Rough figures, taken from calculations and perturbed at random

When nitrogen in place of one carbon atom paired with a vacant silicon site in 3C-SiC is calculated with approximate HSE06 (remark: v_Si can rearrange into a lower defect), the binding energy of the -1 complex is 1.69 eV.
We ran approximate HSE06 on substitutional nitrogen on the oxygen sublattice next to a vacancy on the oxygen site in alpha-quartz SiO2 (P3221) (remark: N_O–v_O(+1) has rearranged away from the named sites) and found that its binding energy associated with N_O(0) + v_O(+1) → N_O–v_O(+1) is 3.89 eV.
When a single N interstitial with Ge at a site normally held by Al as its nearest neighbour in wurtzite AlN is calculated with approximate HSE06 (remark: the host may rearrange around Ge_Al–N_i(-4); Ge_Al–N_i(-4) may not be converged), the equilibrium binding energy at the conduction band's bottom is 0.5 eV.
We ran approximate HSE06 on a complex of F replacing an O atom and substitutional Mg on the Zn sublattice in InGaZnO4 (P2/m) (an ordered alloy) and found that its binding energy (positive if they attract) (between neutral defects) is -0.22 eV.
When gallium at an arsenic site next to a V_As vacancy in zinc-blende GaAs is calculated with approximate HSE06 (remark: Ga_As–v_As can rearrange into a lower defect; v_As can rearrange into a lower defect), the complex binding energy for total charge +1 is 0.34 eV.
When the B_Ga-C_N pair in wurtzite GaN is calculated with approximate HSE06, the equilibrium binding energy at mid-gap is 0.4 eV.
We ran approximate HSE06 on the Sb_Si-H_i pair in diamond cubic Si (Fd-3m) and found that its pair binding energy (Sb_Si(+1) + H_i(+1) → Sb_Si–H_i(+2)) is -0.85 eV.
We ran approximate HSE06 on Al on the Zr sublattice next to Al on the Zr sublattice in HfZrO4 (Pc) (an ordered alloy) and found that its association energy for Al_Zr(-1) + Al_Zr(-1) → Al_Zr–Al_Zr(-2) is 0.49 eV.
When the Na_Mg-V_O pair in rock-salt MgO is calculated with approximate HSE06, the defect-pair binding energy for Na_Mg(-1) + v_O(+1) → Na_Mg–v_O(0) is 0.79 eV.
We ran approximate HSE06 on a vacant O site next to a V_O vacancy in α-Al2O3 and found that its binding energy (positive if they attract) (v_O(0) + v_O(0) → v_O–v_O(0)) is 0.12 eV.
When a complex of Be in place of one Ga atom and C substituting for O in beta-Ga2O3 is calculated with approximate HSE06, the defect-pair binding energy for Be_Ga(-1) + C_O(-1) → Be_Ga–C_O(-2) is -1.14 eV.
When the first-neighbour pair formed by an extra O atom between lattice sites and a single Sn atom replacing Hf in m-HfO2 is calculated with approximate HSE06, the complex binding energy, Sn_Hf(0) + O_i(0) → Sn_Hf–O_i(0) is -0.04 eV.
When a C_N substitution paired with an O atom at an interstitial site in β-Si3N4 is calculated with approximate HSE06, the binding energy for E_F pinned at the valence band's top is 2.52 eV.
When a complex of silicon in place of one arsenic atom and a silicon atom occupying an arsenic site in zinc-blende BAs is calculated with approximate HSE06, the binding energy (positive if they attract) (Fermi level at mid-gap) is -0.68 eV.
When N at an O site beside N at an O site in rhombohedral LaAlO3 is calculated with approximate HSE06, the E_B (neutral) is 1.17 eV.
We ran approximate HSE06 on the Na_Zn-V_Zn pair in wurtzite ZnO (P63mc) (remark: a level of Na_Zn may be missing) and found that its complex binding energy, Na_Zn(-1) + v_Zn(-2) → Na_Zn–v_Zn(-3) is -1.17 eV.
We ran approximate HSE06 on a F atom at an interstitial site beside a P_Ge substitution in diamond-cubic Ge and found that its binding energy (positive if they attract) (between neutral defects) is 1.27 eV.
We ran approximate HSE06 on a vacant F site in the first coordination shell of O occupying one F site in CaF2 (Fm-3m) and found that its binding energy for O_F(0) + v_F(+1) → O_F–v_F(+1) is 0.34 eV.
When Zr on Y's site next to a vacancy of O in cubic Y2O3 is calculated with approximate HSE06, the stabilization energy of the pair in Zr_Y(0) + v_O(0) → Zr_Y–v_O(0) is 0.08 eV.
When the O_i-O_i complex in zinc-blende SiGe (F-43m) (an ordered alloy) is calculated with approximate HSE06, the pair binding energy for a Fermi level at mid-gap is 0.78 eV.
We ran approximate HSE06 on the nearest-neighbour configuration of the Si_Sb substitutional defect and a single Ga vacancy in zinc-blende GaSb (F-43m) (remark: Si_Sb–v_Ga can rearrange into a lower defect) and found that its binding energy at E_F = mid-gap is -0.47 eV.
We ran approximate HSE06 on the first-neighbour pair formed by the V_Se defect and an empty Zn lattice site in zinc-blende ZnSe and found that its binding energy (positive if they attract) (v_Se(+2) + v_Zn(-1) → v_Se–v_Zn(+1)) is 1.91 eV.
We ran approximate HSE06 on a nearest-neighbor pair of zinc substituting for indium and a titanium atom occupying an indium site in cubic In2O3 and found that its binding energy (positive if they attract) (between neutral defects) is 2.42 eV.
When a sodium atom occupying a strontium site paired with the strontium vacancy in tetragonal SrTiO3 is calculated with approximate HSE06 (remark: sensitive to the host's soft mode; the perfect host can distort, which the reference lacks), the binding energy (attraction positive) for Na_Sr(-1) + v_Sr(-2) → Na_Sr–v_Sr(-3) is -0.3 eV.
We ran approximate HSE06 on a nearest-neighbor pair of Si on the Hf site and F substituting for O in HfSiO4 (I41/amd) and found that its binding energy (positive if they attract) (F_O(+1) + Si_Hf(+1) → F_O–Si_Hf(+2)) is 0.79 eV.
We ran approximate HSE06 on a complex of the Al_Si substitutional defect and the P_Si substitutional defect at nearest-neighbour separation in orthorhombic Si2N2O and found that its energy gain upon Al_Si(-1) + P_Si(+1) → Al_Si–P_Si(0) is 0.72 eV.
When Si on La's site next to Si on La's site in hexagonal La2O3 is calculated with approximate HSE06 (remark: the host may rearrange around Si_La–Si_La(-2)), the charge-conserving binding energy for Si_La(-1) + Si_La(-1) → Si_La–Si_La(-2) is 0.7 eV.